Surrogate-model predictions

ML-estimated r2SCAN+rVV10 run on Pm-3n W(100)/Immm K₂PtS₂(001) (remark: this method failed a lab check: work of separation) finished: W_sep = 0.79 J m-2
ML-estimated r2SCAN+rVV10 run on Fm-3m HfB₁₂(110)/Pm-3n W(110) finished: W_sep = 6.81 J m-2
ML-estimated r2SCAN+rVV10 run on I-42d CuInSe₂(110)/R-3m KBiS₂(10-14) finished: W_sep = 0.49 J m-2
ML-estimated r2SCAN+rVV10 run on interface between Cu(111) and GaN(11−20) (remark: this method failed its lab check) finished: W_sep = 1.77 J m-2
ML-estimated r2SCAN+rVV10 run on P-3m1 Ta2C(01-11) on P63/mmc Co(10-10) finished: W_sep = 3.95 J m-2
ML-estimated r2SCAN+rVV10 run on interface between Cr(110) and brookite-structured TiO₂(001) (remark: this method failed a lab check: a work of adhesion's change between two substrates) finished: W_sep = 2.22 J m-2
ML-estimated r2SCAN+rVV10 run on Immm Nb₃B₄(001)/P-3m1 TiSe₂(0001) finished: W_sep = 2.31 J m-2
ML-estimated r2SCAN+rVV10 run on Fd-3m YNi₂(111)/Pnma Cr₃C(010) finished: W_sep = 4.13 J m-2